Surrogate-model predictions

| formula | theory | remark | interfacial work of separation [J/m2] |
|---|---|---|---|
| R-3m Bi2Se3(0001) on P4/ncc Sr3SiO5(101) | estimated r²SCAN+rVV10 | - | 0.58 |
| hexagonal Pm(0001) deposited on monoclinic Ni$_3$Sn$_4$(100) | estimated r²SCAN+rVV10 | - | 3.2 |
| fcc Ag(111) deposited on bcc Cs(100) | estimated r²SCAN+rVV10 | - | 0.8 |
| fcc Au(100) deposited on Cu3Au-type PaIr$_3$(100) | estimated r²SCAN+rVV10 | - | 3.59 |
| tetragonal CuAu(001) deposited on orthorhombic PtSi(011) | estimated r²SCAN+rVV10 | - | 3.06 |
| rhombohedral MgPdF$_6$(01-12) deposited on cubic C(110) | estimated r²SCAN+rVV10 | - | 1.4 |
| orthorhombic Ru$_4$Si$_3$(001) deposited on cubic Ir(110) | estimated r²SCAN+rVV10 | - | 5.96 |
| P63/m Nb3Te4(10-10) on Pm-3m NdCd(100) | estimated r²SCAN+rVV10 | - | 1.86 |
| film of Mg(0001) on HfO$_2$(110) (polar orthorhombic hafnia type) | estimated r²SCAN+rVV10 | this method failed a lab check: a work of adhesion's change between two substrates | 1.18 |
| Immm RbO(001) on R-3c PrAlO3(11-20) | estimated r²SCAN+rVV10 | - | 0.24 |
| Tl(0001) on ZnO(11−20) (wurtzite structure) | estimated r²SCAN+rVV10 | this method failed a lab check: a work of adhesion's change between two substrates | 0.7 |
| hexagonal MoC(10-11) deposited on hexagonal Ta$_3$AlC$_2$(0001) | estimated r²SCAN+rVV10 | - | 5.19 |
| film of Cu(001) on SiO$_2$(111) (α-cristobalite type) | estimated r²SCAN+rVV10 | this method failed a lab check: a work of adhesion's change between two substrates | 0.82 |
| hexagonal LaGa$_2$(0001) deposited on cubic LiZn(111) | estimated r²SCAN+rVV10 | - | 2.16 |
| orthorhombic Pd$_7$Se$_4$(010) deposited on hexagonal CdS(10-10) | estimated r²SCAN+rVV10 | this method failed a lab check: work of separation | 1.06 |
| I4/mmm ZrH2(101) on Pbcn W2C(010) | estimated r²SCAN+rVV10 | - | 3.43 |
| A15 Cr$_3$Si(110) deposited on hexagonal HfB$_2$(10-11) | estimated r²SCAN+rVV10 | - | 4.98 |
| half-Heusler TmNiSb(110) deposited on tetragonal MgF$_2$(110) | estimated r²SCAN+rVV10 | - | 1.14 |
| tetragonal CdZnTe$_2$(001) [zincblende (100)] deposited on cubic PbTiO$_3$(100) | estimated r²SCAN+rVV10 | - | 0.6 |
| C15 HfMo$_2$(100) deposited on monoclinic TaTe$_2$(20-1) | estimated r²SCAN+rVV10 | - | 2.11 |
| Fm-3m YP(100) on Pm-3m ZrRu(100) | estimated r²SCAN+rVV10 | - | 2.92 |
| C15 YPt$_2$(111) deposited on orthorhombic KO(010) | estimated r²SCAN+rVV10 | this method failed a lab check: work of separation | 1.38 |
| P6/mmm La10Si8O3(10-10) on P42/mnm MoO2(100) | estimated r²SCAN+rVV10 | - | 1.84 |
| fcc Au(111) deposited on orthorhombic Nb$_2$C(100) | estimated r²SCAN+rVV10 | - | 3.35 |
| cubic ZrMo$_2$(100) deposited on orthorhombic Ca$_2$Ge(001) | estimated r²SCAN+rVV10 | this method failed a lab check: work of separation | 2.08 |
| cubic HfRu(110) deposited on orthorhombic YSi(001) | estimated r²SCAN+rVV10 | - | 2.73 |
| pyrite-type PdSb$_2$(111) deposited on cubic ZrRu(111) | estimated r²SCAN+rVV10 | - | 3.77 |
| film of Ce(111) on MoSi-terminated A15-structured Mo$_3$Si(001) | estimated r²SCAN+rVV10 | this method has passed no lab check, and failed one on pairs that react | 3.18 |
| film of Hf(0001) on X1 oxyorthosilicate-structured La$_2$SiO$_5$(100) | estimated r²SCAN+rVV10 | this method failed a lab check: a work of adhesion's change between two substrates | 1.56 |
| Fm-3m CoSi2(110) on Pm-3n V3Si(110) | estimated r²SCAN+rVV10 | - | 4.56 |
| R-3m PdCoO2(01-12) on C2/m AlNbO4(001) | estimated r²SCAN+rVV10 | this method failed a lab check: work of separation | 1.2 |
| P63/mmc Ti(10-11) on P4/mmm MnIr(110) | estimated r²SCAN+rVV10 | - | 5.1 |